Surrogate-model predictions

| crystal | theory | remark | result |
|---|---|---|---|
| I41/amd YSi2(001) on R-3m NaErS2(10-14) | ML-predicted r2SCAN+rVV10 | this method failed a lab check: work of separation | ideal work of separation (W_sep) 0.6 J/m² |
| Im-3m Cr(110) on P4/nmm PrSF(001) | ML-predicted r2SCAN+rVV10 | this method failed a lab check: work of separation | ideal work of separation (W_sep) 1.8 J/m² |
| VTc(111) [Pm-3m]/Cu(100) [Fm-3m] interface | ML-predicted r2SCAN+rVV10 | - | ideal work of separation (W_sep) 3.5 J/m² |
| ZnSe2(110) [Pa-3]/Cu2O(110) [Pn-3m] interface | ML-predicted r2SCAN+rVV10 | - | ideal work of separation (W_sep) 1.2 J/m² |
| W(111) [Im-3m]/PtSn2(111) [Fm-3m] interface | ML-predicted r2SCAN+rVV10 | - | ideal work of separation (W_sep) 3.4 J/m² |
| Pt(111) [Fm-3m]/IrO2(101) [P4_2/mnm] interface | ML-predicted r2SCAN+rVV10 | - | ideal work of separation (W_sep) 2.2 J/m² |
| HoMg(110) [Pm-3m]/Ta2N(11-2-1) [P-31m] interface | ML-predicted r2SCAN+rVV10 | - | ideal work of separation (W_sep) 3 J/m² |
| SmRh(111) [Pm-3m]/YTaO4(001) [P2/c] interface | ML-predicted r2SCAN+rVV10 | this method failed a lab check: work of separation | ideal work of separation (W_sep) 1.6 J/m² |
| Sr2PdO3(001) [Immm]/SrBr2(100) [P4/n] interface | ML-predicted r2SCAN+rVV10 | - | ideal work of separation (W_sep) 0.6 J/m² |
| VIr3(111) [Pm-3m]/Dy(0001) [P6_3/mmc] interface | ML-predicted r2SCAN+rVV10 | - | ideal work of separation (W_sep) 4.2 J/m² |
| MoSi2(001) [I4/mmm]/VB(010) [Cmcm] interface | ML-predicted r2SCAN+rVV10 | - | ideal work of separation (W_sep) 4.5 J/m² |
| SrSnO3(001) [Pnma]/Ag2SeO4(011) [Fddd] interface | ML-predicted r2SCAN+rVV10 | - | ideal work of separation (W_sep) 1.3 J/m² |
| TmTl(100) [Pm-3m]/SrCO3(101) [Pnma] interface | ML-predicted r2SCAN+rVV10 | this method failed a lab check: work of separation | ideal work of separation (W_sep) 1.4 J/m² |
| ZrB2(0001) [P6/mmm]/Ba3As2O8(01-15) [R-3m] interface | ML-predicted r2SCAN+rVV10 | this method failed a lab check: work of separation | ideal work of separation (W_sep) 2.4 J/m² |
| Pb(100) [Fm-3m]/Cu2CdGeTe4(001) [I-42m] interface | ML-predicted r2SCAN+rVV10 | this method failed a lab check: work of separation | ideal work of separation (W_sep) 0.6 J/m² |
| Ti2InN(0001) [P6_3/mmc]/BaS(100) [Fm-3m] interface | ML-predicted r2SCAN+rVV10 | this method failed a lab check: work of separation | ideal work of separation (W_sep) 1.3 J/m² |
| AgMg(110) on RhSi(110) (FeSi structure) | ML-predicted r2SCAN+rVV10 | this method has passed no lab check, and failed one on pairs that react | separation work 2.3 J/m² |
| NbIr3(100) [Pm-3m]/Nb6C5(021) [C2/m] interface | ML-predicted r2SCAN+rVV10 | - | ideal work of separation (W_sep) 4 J/m² |
| Tm(0001) [P6_3/mmc]/ZrO2(101) [P4_2/nmc] interface | ML-predicted r2SCAN+rVV10 | this method failed a lab check: work of separation | ideal work of separation (W_sep) 2.5 J/m² |
| P63/mmc Mg(10-11) on I4/mcm CuAl2(101) | ML-predicted r2SCAN+rVV10 | - | ideal work of separation (W_sep) 1.8 J/m² |
| P21/m HfS3(001) on F-43m LuNiSb(110) | ML-predicted r2SCAN+rVV10 | - | ideal work of separation (W_sep) 1.2 J/m² |
| YSi2(10-11) [P6/mmm]/MoO2(101) [P4_2/mnm] interface | ML-predicted r2SCAN+rVV10 | - | ideal work of separation (W_sep) 1.7 J/m² |
| Ibam V6Si5(011) on Pnma IrGe(101) | ML-predicted r2SCAN+rVV10 | - | ideal work of separation (W_sep) 3.6 J/m² |
| P63/mmc CuS(0001) on Pm-3m ScRh3(111) | ML-predicted r2SCAN+rVV10 | - | ideal work of separation (W_sep) 3 J/m² |
| YbHg(100) [Pm-3m]/Sb(0001) [R-3m] interface | ML-predicted r2SCAN+rVV10 | - | ideal work of separation (W_sep) 1.5 J/m² |
| TiTe2(0001) [P-3m1]/Zr3Te(101) [I-4] interface | ML-predicted r2SCAN+rVV10 | - | ideal work of separation (W_sep) 1.2 J/m² |
| TaN(11-20) [P-62m]/ZrC(100) [Fm-3m] interface | ML-predicted r2SCAN+rVV10 | - | ideal work of separation (W_sep) 1.5 J/m² |
| LaSb(100) [Fm-3m]/BaMoO3(100) [Pm-3m] interface | ML-predicted r2SCAN+rVV10 | - | ideal work of separation (W_sep) 1.4 J/m² |
| BaNbO3(100) [Pm-3m]/La4Ti3O12(0001) [R-3] interface | ML-predicted r2SCAN+rVV10 | this method failed a lab check: work of separation | ideal work of separation (W_sep) 1.6 J/m² |
| Fe(110) on top of KBr(001) | ML-predicted r2SCAN+rVV10 | this method failed a lab check: a work of adhesion's change between two substrates | separation work 0.4 J/m² |
| Ta(100) [Im-3m]/SiO2(01-11) [P3_221] interface | ML-predicted r2SCAN+rVV10 | this method failed a lab check: work of separation | ideal work of separation (W_sep) 2.8 J/m² |
| P6/mmm TiB2(10-12) on Pm-3m Pd3Sn(110) | ML-predicted r2SCAN+rVV10 | - | ideal work of separation (W_sep) 3.9 J/m² |